The numbers that follow are not calculations or measurements: all are machine-learned estimates of what the specified method would give. Some random noise has been added.

This section concerns an overlayer of TiN(001) on ThO<sub>2</sub>(111) with C at a dose of 3.2e14 cm^-2 at the buried interface (remark: not checked against measurements), whose relaxed work of separation (cost per unit area of detaching the film, with the impurity on the more favourable face) in ML-r²SCAN is 0.2 J/m2.
Note that the ML-r²SCAN minimum segregation energy (interface minus semiconductor interior, at the most favourable site) for the Ni<sub>2</sub>Si/Ge(100) heterointerface hosting one Bi atom in place of a host Ge atom (remark: an idealized interface) is -1.13 eV.
If you need the impurity-modified work of separation for a layer of CuAu(101) on a substrate of tetragonal zirconia-type ZrO<sub>2</sub>(001) with F at a dose of 1.2e15 cm^-2 sandwiched between them (remark: not checked against measurements), ML-r²SCAN gives about 1.2 J/m2.
The ML-r2SCAN+rVV10 prediction for the relaxed interfacial work of separation of the Os(0001)/β-gallia-type Ga<sub>2</sub>O<sub>3</sub>(100) interface with 5.7e14 atoms/cm² of Cl (remark: this method failed a lab check: a work of adhesion's change between two substrates) is 0.30 J/m2.
This section concerns the Pd(001)/baddeleyite-type HfO<sub>2</sub>(111) junction incorporating 0.83 ML of P (remark: not checked against measurements), whose relaxed work of separation (impurity left on the energetically preferred surface) in ML-r²SCAN is 0.3 J/m2.
For a system consisting of B on Ge's site next to Cd on Ge's site in diamond-cubic Ge (Fd-3m), the ML-HSE binding energy E_b (isolated defects minus complex) for neutral defects is about 0.5 eV.
Here the segregation energy (energy change on moving the dopant from inside the semiconductor to its most stable interface site) for an interstitial S atom located at the Ge(111)/Ru boundary (remark: an idealized interface) is given by ML-r²SCAN as -2.7 eV.
Density functional theory with ML-r²SCAN puts the interface segregation energy (referenced to the dopant inside the semiconductor, negative if the best interface site attracts it) for Te at a site normally held by Si at the buried interface of NiGa-covered Si(100) (remark: an idealized interface) at -1.3 eV.
Question: For the Ag(001)/ZnO(10-10) boundary decorated with 3.0 atoms/nm² of Cl (remark: not checked against measurements), what is the relaxed film-substrate work of separation in ML-r²SCAN? Answer: 0.6 J/m2.
The table lists the ML-HSE pair binding energy (neutral defects, energy cost of separating the pair) for a pair made of Hf-site Co and the O self-interstitial in zircon-type HfSiO4 as 1.43 eV.
